Machine-learning estimates for known or invented materials.

ML-r2SCAN meta-GGA run on N3Pu2Si4 (Cmmm) finished: g(EF) = 0.420 per eV per atom
ML-r2SCAN meta-GGA run on RhPd5Po (Pmm2) finished: g(EF) = 0.82 per eV per atom
ML-r2SCAN meta-GGA run on Sr2IrZn3 intermetallic (Pmm2) finished: g(EF) = 0.514 per eV per atom
ML-r2SCAN meta-GGA run on Y8AgSb3Pd11 (R3m) finished: g(EF) = 0.312 per eV per atom
ML-r2SCAN meta-GGA run on Y2PtAu3Ga4 intermetallic (Pmm2) finished: g(EF) = 0.398 per eV per atom
ML-r2SCAN meta-GGA run on ZnCr3Ru2Au18 intermetallic (P4/mmm) finished: g(EF) = 0.388 per eV per atom
ML-r2SCAN meta-GGA run on Au12Pt4Te8V3 (I4/mmm) finished: g(EF) = 0.425 per eV per atom
ML-r2SCAN meta-GGA run on Dy5Be6 (Cmmm) finished: g(EF) = 0.82 per eV per atom
ML-r2SCAN meta-GGA run on Ca4PtAl intermetallic (F-43m) finished: g(EF) = 0.712 per eV per atom
ML-r2SCAN meta-GGA run on ScInTe3 (Fddd) finished: g(EF) = 0.0614 per eV per atom
ML-r2SCAN meta-GGA run on Sr2MnCdAg8 intermetallic (P2/m) finished: g(EF) = 0.380 per eV per atom
ML-r2SCAN meta-GGA run on TbMn6As6 (terbium manganese arsenide) (P6/mmm) finished: g(EF) = 0.332 per eV per atom